Estimates for ideal, clean interfaces

ML-r²SCAN+rVV10 predicts that P4/mmm Ba2Nb5O9(001) on I4/mcm KInTe2(110) (remark: this method failed a lab check: work of separation) has a separation work of 0.8 J/m2. ML-r²SCAN+rVV10 predicts that P63/mmc Ru2B3(10-12) on Pm-3m HoRh(110) has a separation work of 3.8 J/m2. ML-r²SCAN+rVV10 gives a film of cubic ZrN (100) on β-NaN3 (11-20) (remark: this method failed a lab check: work of separation) a separation work of 0.9 J/m2. ML-r²SCAN+rVV10 gives a film of orthorhombic SrGa2Te4 (010) on hexagonal ZnO (0001)A a separation work of 1 J/m2. ML-r²SCAN+rVV10 gives a film of rock-salt KF (100) on orthorhombic Ca3VN3 (100) a separation work of 0.6 J/m2. ML-r²SCAN+rVV10 gives a film of cubic LaH2 (111) on hexagonal Cr2AlC (0001) a separation work of 2.3 J/m2. ML-r²SCAN+rVV10 predicts that In(101) on SrF2(111) (fluorite structure) (remark: this method failed a lab check: a work of adhesion's change between two substrates) has an ideal work of separation (W_sep) of 0.3 J/m2. ML-r²SCAN+rVV10 predicts that I4/mmm Pt2Si(101) on R-3m Ba2PCl(01-12) (remark: this method failed a lab check: work of separation) has a separation work of 0.7 J/m2. ML-r²SCAN+rVV10 gives a film of fcc Al (111) on tetragonal TlInTe2 (100) (remark: this method failed a lab check: work of separation) a separation work of 0.4 J/m2. ML-r²SCAN+rVV10 predicts that a film of β′-TaRu (111) on tetragonal CaHCl (001) (remark: this method failed a lab check: work of separation) has a separation work of 0.7 J/m2. ML-r²SCAN+rVV10 gives a film of orthorhombic Ta3N5 (001) on tetragonal HfO2 (001) a separation work of 1.6 J/m2. ML-r²SCAN+rVV10 gives a film of hexagonal TaSi2 (0001) on rock-salt KH (100) (remark: this method failed a lab check: work of separation) a separation work of 1.3 J/m2.